Task: estimate the ML-r2SCAN+rVV10 result for monoclinic Pb3Ga10GeO20(021) (C2/m).
Answer: ionization energy 6.31 eV